tetragonal yttrium disilicide (001)/hexagonal Ba4Ta2O9 (0001) interface
functional: ML-r²SCAN+rVV10
remark: this method failed a lab check
work of separation: 0.32 J/m²

CaWON2(010) surface (space group #2)
functional: ML-r2SCAN
surface energy: 1.01 J/m2

cubic holmium monosulfide (100)/tetragonal silver zinc tin sulfide (001)
functional: ML-r²SCAN+rVV10 with HSE06 band edges
remark: this method failed a lab check; 4f levels left out
electron barrier: 0.06 eV

melt-quenched amorphous RbAsSe (atomic ratio Rb:As:Se = 16:47:37)
functional: ML-HSE06
remark: a learned potential made the glass
predicted gap without tail states: 2.09 eV

Zr4TiAl3 (space group #51)
functional: ML-r2SCAN
formation energy: -0.36 eV/atom

cubic platinum (110)/orthorhombic Ba3GeO (010)
functional: ML-r²SCAN+rVV10 with HSE06 band edges
remark: this method failed a lab check
electron barrier: 0.82 eV

TbPdSb (space group F-43m)
functional: ML-r2SCAN
shear modulus: 48.1 GPa

TiSnO4 (space group #109), H interstitial
functional: ML-r²SCAN with HSE06 band edges
remark: further charges may be stable
transition level above valence band (+1/0): 3.19 eV

Hg0.6875Cd0.3125Te–zinc telluride heterointerface, (001) orientation, at the in-plane lattice constant of CdTe
functional: ML-HSE06 with spin–orbit coupling
remark: this method failed a lab check
electron barrier from the first layer into the second: 1.17 eV

NaPrSnSe3 (space group #156)
functional: ML-r²SCAN+rVV10
remark: without LO-TO splitting
highest zone-center phonon: 186 cm-1

GeSeS (space group I-42d), interstitial H
functional: ML-HSE06
remark: further charges may be stable
transition level above valence band (+1/0): 1.81 eV

Y2HgO(111) surface (space group #225)
functional: ML-r2SCAN
surface energy: 0.99 J/m2

Ir4Rh (space group P2/c)
functional: ML-r2SCAN
shear modulus: 215 GPa

amorphous Sb60K40 oxide
functional: ML-r²SCAN with HSE06's shift
remark: a learned potential made the glass; this method failed a lab check
predicted Tauc gap: 3.26 eV

In0.5Al0.1875Ga0.3125As/AlAs0.375Sb0.625 on InP(001)
functional: ML-HSE06 with spin–orbit coupling
remark: this method failed a lab check
hole barrier from the first layer into the second: -0.23 eV

Ba4TiAs4 (space group P42/nmc)
functional: ML-r²SCAN+rVV10
mean linear thermal expansion at 300 K: 12.4 ppm/K

crystalline Zn3Ni on top of amorphous hafnium oxide, with 4.5 interfacial O atoms per nm²
functional: ML-r2SCAN
remark: a learned potential made the glass
unrelaxed work of separation: 2.95 J/m²

PrCuPd (space group #194)
functional: ML-r2SCAN
plasma frequency: 4.43 eV

InMgBi (space group #63)
functional: ML-r²SCAN+rVV10
formation energy: -0.09 eV/atom

Al0.125Ga0.875As–GaAs0.9375P0.0625 heterointerface, (001) orientation, at the in-plane lattice constant of AlAs0.1875P0.8125
functional: ML-HSE06 with spin–orbit coupling
remark: this method failed a lab check
electron barrier from the first layer into the second: -0.02 eV

CaMg5Zn2Ga12Sn2 (space group #1)
functional: ML-r2SCAN
bulk modulus: 56 GPa

Ti5NbN6 (space group #12)
functional: ML-PBEsol
shear modulus: 191 GPa

lead (111)/ML lead iodide
functional: ML-r²SCAN+rVV10 with HSE06 band edges
remark: this method failed a lab check
electron barrier: -0.30 eV

fcc Cu, dilute limit of Ga doping
functional: ML-r2SCAN
heat of solution from its element: -0.45 eV